Estimates for ideal, clean interfaces

ML-predicted r2SCAN+rVV10 predicts that P-6m2 MoC(11-20) on Pbcn Rh2O3(100) (remark: this method failed a lab check: work of separation) has a W_sep of 3.8 J/m2. ML-predicted r2SCAN+rVV10 gives ThN(100) (Fm-3m)/Ni(100) (Fm-3m) a W_sep of 3.1 J/m2. ML-predicted r2SCAN+rVV10 predicts that ZrSiS(001) (P4/nmm)/Cr3C2(001) (Pnma) has a W_sep of 2.2 J/m2. ML-predicted r2SCAN+rVV10 predicts that Pa-3 PdSb2(110) on Fm-3m NiSi2(111) has a W_sep of 1.7 J/m2. ML-predicted r2SCAN+rVV10 gives La(110) (Fm-3m)/TiIr3(110) (Pm-3m) a W_sep of 4.5 J/m2. ML-predicted r2SCAN+rVV10 predicts that KLaTe2(0001) (R-3m)/SnSe(100) (Pnma) has a W_sep of 0.3 J/m2. ML-predicted r2SCAN+rVV10 predicts that LaMg2(100) (Fd-3m)/Mg2Ge(110) (Fm-3m) (remark: this method failed a lab check: work of separation) has a W_sep of 1.6 J/m2. ML-predicted r2SCAN+rVV10 predicts that AuSn4(001) (Ccce)/Yb(111) (Fm-3m) has a W_sep of 2.1 J/m2. ML-predicted r2SCAN+rVV10 predicts that PbTe(111) (Fm-3m)/BaZnOS(011) (Cmcm) has a W_sep of 0.5 J/m2. ML-predicted r2SCAN+rVV10 gives AgInO2(01-12) (R-3m)/BaZrN2(001) (P4/nmm) a W_sep of 1 J/m2. ML-predicted r2SCAN+rVV10 predicts that a film of TiAl(101) on YTaO4(010) (M′-fergusonite type) (remark: this method failed a lab check: a work of adhesion's change between two substrates) has a W_sep of 1.4 J/m2. ML-predicted r2SCAN+rVV10 gives In(110) (I4/mmm)/TeO2(101) (P41212) (remark: this method failed a lab check: work of separation) a W_sep of 0.7 J/m2. ML-predicted r2SCAN+rVV10 gives GdAlO3(100) (Pnma)/CaNb2O6(010) (Pbcn) a W_sep of 1.8 J/m2. ML-predicted r2SCAN+rVV10 predicts that La(110) (Fm-3m)/Lu2O3(110) (Ia-3) (remark: this method failed a lab check: work of separation) has a W_sep of 2 J/m2. ML-predicted r2SCAN+rVV10 predicts that BaO2(001) (I4/mmm)/NaMgF3(101) (Pnma) has a W_sep of 1 J/m2. ML-predicted r2SCAN+rVV10 gives Fe(110) on ReB2(11−20) (rhenium diboride structure) (remark: this method has passed no lab check, and failed one on pairs that react) a W_sep of 4.8 J/m2. ML-predicted r2SCAN+rVV10 gives R-3m PdCoO2(0001) on Cmcm TiSi2(010) a W_sep of 5.3 J/m2. ML-predicted r2SCAN+rVV10 gives Cmcm InI(010) on Fm-3m PbS(100) a W_sep of 0.4 J/m2. ML-predicted r2SCAN+rVV10 gives LiB3O5(100) (Pna21)/GaSb(110) (F-43m) a W_sep of 0.5 J/m2. ML-predicted r2SCAN+rVV10 gives MgAg(100) (Pm-3m)/TiO2(101) (P42/mnm) (remark: this method failed a lab check: work of separation) a W_sep of 1.8 J/m2. ML-predicted r2SCAN+rVV10 predicts that P63/mmc Sm(0001) on P63/mmc Nb4AlC3(0001) has a W_sep of 3.2 J/m2. ML-predicted r2SCAN+rVV10 predicts that R-3m Ba3V2O8(01-12) on C2/m Gd3BiO3(100) has a W_sep of 1.2 J/m2. ML-predicted r2SCAN+rVV10 gives CuSbS2(001) (Pnma)/SrH2(001) (Pnma) a W_sep of 1.1 J/m2. ML-predicted r2SCAN+rVV10 gives HoTl(100) (Pm-3m)/ZrTe(11-20) (P-6m2) a W_sep of 2.1 J/m2. ML-predicted r2SCAN+rVV10 predicts that PdHg(101) (P4/mmm)/BiVO4(11-1) (C2/c) (remark: this method failed a lab check: work of separation) has a W_sep of 0.7 J/m2. ML-predicted r2SCAN+rVV10 predicts that Fm-3m Ag(100) on Fm-3m Cu(111) has a W_sep of 2.6 J/m2. ML-predicted r2SCAN+rVV10 predicts that SiTe2(0001) (P-3m1)/BaTe(100) (Fm-3m) (remark: this method failed a lab check: work of separation) has a W_sep of 0.4 J/m2. ML-predicted r2SCAN+rVV10 gives Ag(111) (Fm-3m)/SiTe2(10-10) (P-3m1) a W_sep of 0.9 J/m2. ML-predicted r2SCAN+rVV10 gives LuMg(100) (Pm-3m)/MgCl2(0001) (P-3m1) (remark: this method failed a lab check: work of separation) a W_sep of 0.3 J/m2. ML-predicted r2SCAN+rVV10 predicts that a film of Bi(0001) on MgSiN2(100) (β-NaFeO2 type) (remark: this method failed its lab check) has a W_sep of 0.6 J/m2. ML-predicted r2SCAN+rVV10 predicts that ThNi2(0001) (P6/mmm)/WN(10-12) (P-6m2) has a W_sep of 4.8 J/m2. ML-predicted r2SCAN+rVV10 gives Pnma Ir2Si(010) on C2/c GdNbO4(010) (remark: this method failed a lab check: work of separation) a W_sep of 1.1 J/m2.